# Predictions of a model fitted to DFT for real and hypothetical materials (not simulated directly)

an ML model of a dielectric-dependent hybrid + spin-orbit coupling predicts that PbTiO3/Sr0.5Pb0.5HfO3 on BiScO3(001) (remark: this method failed a lab check) has a hole barrier from the first layer into the second of 0.21 eV. an ML model of a dielectric-dependent hybrid + spin-orbit coupling predicts that PbHfO3/K0.5Ag0.5NbO3 on Ba0.5Pb0.5TiO3(001) (remark: this method failed a lab check) has a hole barrier from the first layer into the second of 0.45 eV. an ML model of a dielectric-dependent hybrid + spin-orbit coupling gives Ba0.5Sr0.5Zr0.5Ti0.5O3/LaScO3 on BiInO3(001) (remark: this method failed a lab check) a hole barrier from the first layer into the second of -0.02 eV. an ML model of a dielectric-dependent hybrid + spin-orbit coupling gives KTa0.75Sb0.25O3/LaAl0.5Y0.5O3 on BaHf0.75Sn0.25O3(001) (remark: this method failed a lab check) a hole barrier from the first layer into the second of -0.04 eV. an ML model of a dielectric-dependent hybrid + spin-orbit coupling gives β-(In0.125Ga0.875)2O3/β-(Al0.625Ga0.375)2O3 on β-AlIn0.25Ga0.75O3(−201) (remark: this method failed a lab check) a hole barrier from the first layer into the second of 0.44 eV. an ML model of a dielectric-dependent hybrid + spin-orbit coupling gives PbHf0.25Ti0.75O3/Ca0.5Pb0.5Sn0.5Ti0.5O3 on SrTiO3(001) (remark: this method failed a lab check) a hole barrier from the first layer into the second of -0.04 eV. an ML model of a dielectric-dependent hybrid + spin-orbit coupling predicts that BaSnO3/KNbO3 on PrScO3(001) (remark: this method failed a lab check) has a hole barrier from the first layer into the second of -0.62 eV. an ML model of a dielectric-dependent hybrid + spin-orbit coupling gives β-(In0.125Ga0.875)2O3/β-AlGaO3 on β-AlIn0.25Ga0.75O3(001) (remark: this method failed a lab check) a hole barrier from the first layer into the second of 0.12 eV. an ML model of a dielectric-dependent hybrid + spin-orbit coupling predicts that PbHfO3/KTaO3 on SrGeO3(001) (remark: this method failed a lab check) has a hole barrier from the first layer into the second of 1.27 eV. an ML model of a dielectric-dependent hybrid + spin-orbit coupling gives BiScO3/PbZr0.25Ti0.75O3 on PrScO3(001) (remark: this method failed a lab check) a hole barrier from the first layer into the second of -0.19 eV. an ML model of a dielectric-dependent hybrid + spin-orbit coupling predicts that PbTiO3/K0.5Na0.5SbO3 on PrScO3(001) (remark: this method failed a lab check) has a hole barrier from the first layer into the second of 1.52 eV. an ML model of a dielectric-dependent hybrid + spin-orbit coupling predicts that β-Ga2O3/β-(In0.25Ga0.75)2O3 on β-Al1.25In0.25Ga0.5O3(001) (remark: this method failed a lab check) has a hole barrier from the first layer into the second of -0.19 eV. an ML model of a dielectric-dependent hybrid + spin-orbit coupling gives β-(Al0.75In0.25)2O3/β-Al0.5In0.25Ga1.25O3 on β-Al0.25Sc1.75O3(010) (remark: this method failed a lab check) a hole barrier from the first layer into the second of -0.34 eV. an ML model of a dielectric-dependent hybrid + spin-orbit coupling gives YLuO3/K0.5Na0.5NbO3 on LaScO3(001) (remark: this method failed a lab check) a hole barrier from the first layer into the second of 0.10 eV. an ML model of a dielectric-dependent hybrid + spin-orbit coupling gives Sr0.5Ca0.5SnO3/SrGeO3 on LSAT(001) (remark: this method failed a lab check) a hole barrier from the first layer into the second of -0.73 eV. an ML model of a dielectric-dependent hybrid + spin-orbit coupling predicts that NaTaO3/SrSn0.25Ti0.75O3 on K0.5Na0.5TaO3(001) (remark: this method failed a lab check) has a hole barrier from the first layer into the second of -0.20 eV. an ML model of a dielectric-dependent hybrid + spin-orbit coupling gives β-Ga2O3/β-ScGaO3 on β-AlGaO3(001) (remark: this method failed a lab check) a hole barrier from the first layer into the second of -0.05 eV. an ML model of a dielectric-dependent hybrid + spin-orbit coupling predicts that β-Al0.25In0.25Ga1.5O3/β-(Al0.25Ga0.75)2O3 on β-Al1.25In0.5Ga0.25O3(010) (remark: this method failed a lab check) has a hole barrier from the first layer into the second of -0.07 eV. an ML model of a dielectric-dependent hybrid + spin-orbit coupling predicts that K0.5Ag0.5TaO3/SrSnO3 on AgNbO3(001) (remark: this method failed a lab check) has a hole barrier from the first layer into the second of 0.87 eV. an ML model of a dielectric-dependent hybrid + spin-orbit coupling gives β-Al1.5In0.25Ga0.25O3/β-Al0.75In0.25GaO3 on β-Al1.25In0.25Ga0.5O3(001) (remark: this method failed a lab check) a hole barrier from the first layer into the second of -0.26 eV. an ML model of a dielectric-dependent hybrid + spin-orbit coupling gives β-Al0.75In0.25GaO3/β-Al0.5In0.5GaO3 on β-Al1.5In0.5O3(−201) (remark: this method failed a lab check) a hole barrier from the first layer into the second of -0.37 eV. an ML model of a dielectric-dependent hybrid + spin-orbit coupling predicts that LaAl0.75Sc0.25O3/CaSn0.25Ti0.75O3 on BaTiO3(001) (remark: this method failed a lab check) has a hole barrier from the first layer into the second of 0.14 eV. an ML model of a dielectric-dependent hybrid + spin-orbit coupling predicts that β-(Al0.375Ga0.625)2O3/β-AlGaO3 on β-Al1.25Ga0.75O3(010) (remark: this method failed a lab check) has a hole barrier from the first layer into the second of 0.03 eV. an ML model of a dielectric-dependent hybrid + spin-orbit coupling gives BaHf0.75Ti0.25O3/Ba0.5Ca0.5HfO3 on Ba0.5Pb0.5Hf0.25Sn0.75O3(001) (remark: this method failed a lab check) a hole barrier from the first layer into the second of 0.29 eV.